Properties predicted by machine learning for real and hypothetical materials (not calculations)

Task: estimate the ML-r²SCAN result for the (111) surface of Ba2SrTeO6 (Fm-3m, #225) (from the bulk band edges).
Answer: valence band maximum below the vacuum level 3.2 eV

Task: estimate the ML-r2SCAN+rVV10 result for the (100) surface of CuCrP2S6 (P2_1/c, #14) (from the bulk band edges).
Answer: valence band maximum below the vacuum level 6.1 eV

Task: estimate the ML-r²SCAN result for the (10-14) surface of CuTaF6 (R-3) (from the bulk band edges).
Answer: valence band maximum below the vacuum level 5.4 eV

Q: What does ML-HSE06 give for the (010) surface of GeRuO4 (C2/c, #15) (from the bulk band edges)?
A: The valence band maximum below the vacuum level is 7.9 eV.

Task: estimate the ML-r²SCAN result for the (110) surface of beta-Bi2Ti4O11 (from the bulk band edges).
Answer: valence band maximum below the vacuum level 6.4 eV

Task: estimate the ML-r2SCAN+rVV10 result for the (001) surface of Hf2TeO6 (C2/c, #15) (from the bulk band edges).
Answer: valence band maximum below the vacuum level 6.2 eV

Q: What does ML-r2SCAN+rVV10 give for the (011) surface of Ba2SnTe2S2 (P2_1/m, #11) (from the bulk band edges)?
A: The valence band maximum below the vacuum level is 4.5 eV.

Task: estimate the ML-r²SCAN result for the (10-1) surface of Ba2ScSbO6 (C2/c, #15) (from the bulk band edges).
Answer: valence band maximum below the vacuum level 5.4 eV

Task: estimate the ML-r2SCAN+rVV10 result for the (110) surface of C4Cl3NaN2O4 (C2/c) (from the bulk band edges).
Answer: valence band maximum below the vacuum level 6.9 eV

Task: estimate the ML-r²SCAN result for the (010) surface of Sc3TaSb2O12 (Pnna, #52) (from the bulk band edges).
Answer: valence band maximum below the vacuum level 7.4 eV

Q: What does ML-r²SCAN give for the (10-2) surface of Ca4GaPaO8 (P2_1/c, #14) (from the bulk band edges)?
A: The valence band maximum below the vacuum level is 4.9 eV.

Q: What does ML-r²SCAN give for the (11-1) surface of Sr5Mn2N6 (C2/c, #15) (from the bulk band edges)?
A: The valence band maximum below the vacuum level is 2.3 eV.